Surrogate-model predictions for known or invented materials (not calculations):

ML-r2SCAN+rVV10 with HSE06 band edges predicts that the PdSe2(001) (Pbca)/ZnGa2Te4(001) (I-4) interface, coincidence cell 2 has a valence band lineup (film measured from the substrate) of 0.02 eV.
ML-r2SCAN+rVV10 with HSE06 band edges predicts that the GaO2H(100) (Pnma)/RbYS2(10-14) (R-3m) interface has a valence band lineup (film measured from the substrate) of -2.96 eV.
ML-r2SCAN+rVV10 with HSE06 band edges gives the GaN(10-10) (P63mc)/YFeO3(110) (Pnma) interface a valence band lineup (film measured from the substrate) of 0.94 eV.
ML-r2SCAN+rVV10 with HSE06 band edges gives the K2Se3(110) (Cmc21)/Rb2Se(111) (Fm-3m) interface a valence band lineup (film measured from the substrate) of -0.37 eV.
ML-r2SCAN+rVV10 with HSE06 band edges gives the ZrO2(110) (Fm-3m)/MgI2(0001) (P-3m1) interface a valence band lineup (film measured from the substrate) of 0.43 eV.
ML-r2SCAN+rVV10 with HSE06 band edges gives I41/amd LuVO4(100) on I4mm BaSrTi2O6(110) [perovskite (100)] a valence band lineup (film measured from the substrate) of -0.98 eV.
ML-r2SCAN+rVV10 with HSE06 band edges gives the AgScSe2(10-12) (P-3m1)/HoNiSb(110) (F-43m) interface (remark: 4f levels left out) a valence band lineup (film measured from the substrate) of -0.71 eV.
ML-r2SCAN+rVV10 with HSE06 band edges gives the MgS(100) (Fm-3m)/MgTe2(100) (Pa-3) interface a valence band lineup (film measured from the substrate) of -0.57 eV.
ML-r2SCAN+rVV10 with HSE06 band edges predicts that the LiZnN(110) (F-43m)/AgInO2(01-12) (R-3m) interface has a valence band lineup (film measured from the substrate) of 1.02 eV.
ML-r2SCAN+rVV10 with HSE06 band edges gives the CuGaO2(11-20) (R-3m)/MoS2(0001) (P63/mmc) interface a valence band lineup (film measured from the substrate) of 0.24 eV.
ML-r2SCAN+rVV10 with HSE06 band edges gives P63/mmc Na3As(0001) on P63/mmc Li3P(0001) a valence band lineup (film measured from the substrate) of 0.13 eV.
ML-r2SCAN+rVV10 with HSE06 band edges gives the LaAlO3(110) (Pm-3m)/Cs2O(10-14) (R-3m) interface a valence band lineup (film measured from the substrate) of -2.26 eV.
ML-r2SCAN+rVV10 with HSE06 band edges gives the Na3P(0001) (P63/mmc)/HfO2(010) (Pbca) interface a valence band lineup (film measured from the substrate) of 3.83 eV.
ML-r2SCAN+rVV10 with HSE06 band edges gives the SrCl2(110) (Fm-3m)/CaMoO4(001) (I41/a) interface a valence band lineup (film measured from the substrate) of 0.66 eV.
ML-r2SCAN+rVV10 with HSE06 band edges gives the La2O2Se(0001) (P-3m1)/KHoS2(0001) (R-3m) interface (remark: 4f levels left out) a valence band lineup (film measured from the substrate) of -1.68 eV.
ML-r2SCAN+rVV10 with HSE06 band edges gives the Ba2Bi2O5(100) (P21/c)/BN(111)A (F-43m) interface, coincidence cell 4 a valence band lineup (film measured from the substrate) of 0.19 eV.
ML-r2SCAN+rVV10 with HSE06 band edges predicts that the HfGeTe4(010) (Cmc21)/NdSF(001) (P4/nmm) interface (remark: 4f levels left out) has a valence band lineup (film measured from the substrate) of 1.97 eV.
ML-r2SCAN+rVV10 with HSE06 band edges predicts that the GeO2(10-10) (P3121)/CaO(100) (Fm-3m) interface has a valence band lineup (film measured from the substrate) of -1.11 eV.
ML-r2SCAN+rVV10 with HSE06 band edges predicts that the Al2O3(01-12) (R-3c)/BN(100) (F-43m) interface, coincidence cell 2 has a valence band lineup (film measured from the substrate) of -2.92 eV.
ML-r2SCAN+rVV10 with HSE06 band edges predicts that the DyCl3(010) (Cmcm)/Si(111) (Fd-3m) interface (remark: 4f levels left out) has a valence band lineup (film measured from the substrate) of -3.29 eV.
ML-r2SCAN+rVV10 with HSE06 band edges predicts that the IrP3(110) (Im-3)/TaON(100) (P21/c) interface has a valence band lineup (film measured from the substrate) of 3.10 eV.
ML-r2SCAN+rVV10 with HSE06 band edges gives the C(111) (Fd-3m)/SrNiF6(10-10) (R-3m) interface a valence band lineup (film measured from the substrate) of 1.75 eV.
ML-r2SCAN+rVV10 with HSE06 band edges predicts that the Xe(111) (Fm-3m)/BaMoO4(112) (I41/a) interface has a valence band lineup (film measured from the substrate) of -0.06 eV.
ML-r2SCAN+rVV10 with HSE06 band edges predicts that the ZrO2(11-1) (P21/c)/CaTe(100) (Fm-3m) interface has a valence band lineup (film measured from the substrate) of -3.30 eV.
ML-r2SCAN+rVV10 with HSE06 band edges predicts that the HfZrO4(001) (P21) [ferroelectric hafnia (100)]/CdS(110) (F-43m) interface has a valence band lineup (film measured from the substrate) of -1.82 eV.
ML-r2SCAN+rVV10 with HSE06 band edges predicts that the La4Ti3O12(10-14) (R-3)/BaMg2Sb2(0001) (P-3m1) interface, coincidence cell 2 has a valence band lineup (film measured from the substrate) of -3.46 eV.
ML-r2SCAN+rVV10 with HSE06 band edges gives the In2Si2O7(110) (C2/m)/CoCr2O4(111) (Fd-3m) interface, coincidence cell 2 a valence band lineup (film measured from the substrate) of -2.42 eV.
ML-r2SCAN+rVV10 with HSE06 band edges predicts that the SnO2(100) (P42/mnm)/ZnTe(110) (F-43m) interface has a valence band lineup (film measured from the substrate) of -3.04 eV.
ML-r2SCAN+rVV10 with HSE06 band edges predicts that Fd-3m C(100) on P-31m CaSb2O6(10-11) has a valence band lineup (film measured from the substrate) of 2.75 eV.
ML-r2SCAN+rVV10 with HSE06 band edges gives the MgSe(100) (Fm-3m)/RbLaO2(10-14) (R-3m) interface a valence band lineup (film measured from the substrate) of 1.30 eV.
ML-r2SCAN+rVV10 with HSE06 band edges gives the Ba2PdF6(100) (Cmce)/CrN(100) (Fm-3m) interface a valence band lineup (film measured from the substrate) of -2.26 eV.
ML-r2SCAN+rVV10 with HSE06 band edges predicts that the KBr(110) (Fm-3m)/Al2O3(01-12) (R-3c) interface, coincidence cell 2 has a valence band lineup (film measured from the substrate) of 0.74 eV.